Estimates, from a fitted model

# ML-estimated fundamental band gap [eV]; ML-estimated volume per atom [Å³]; ML-estimated Debye temperature θ_D [K]
Be0.06Cd2.94P2 = 0.72 23.1 222
LiGaGe2Se4.8S1.2 = 2.64 24.6 227
Eu3Ni3BW4O21 = 3.11 11.64 389
BiOBr0.21I0.79 = 1.72 23.6 151
NiH2SeO5 = 3.98 10.27 403
Sn7Se6S8 = 1.69 24.1 204
Eu6YPb2BrO13 = 2.36 15.85 302
BaLaAgTe3 = 1.66 33.6 169
LiYbSe2O6 = 3.54 13.91 318
Dy7RbSe11 [Cmce] = 1.68 27.6 208
Cs1.8Rb0.2ZnGe3Se8 = 2.32 30.6 162
InKCuSe3 = 1.32 26.8 178
CaSb2S4 = 1.68 24.8 226
EuGa0.5Ce1.5Se4 = 1.68 26.9 217
La3AgSnSe6.95O0.05 = 1.81 26.2 214
Ga5K3GeTe7 = 1.35 32.2 168
Rb2SeI6 = 1.27 41.1 109
CuTb2KSe4 = 1.62 25.5 225
Au3Sr5O9F = 2.29 15.25 312
BiPrYO4Cl = 2.62 16.62 318
SeCdBr = 2.43 27.6 160
B2Hg2O5 = 3.58 13.01 217
Pr2NiOsO6 = 0.43 12.10 365
Sn2Rb3NaO6 [C2/c] = 3.60 17.45 289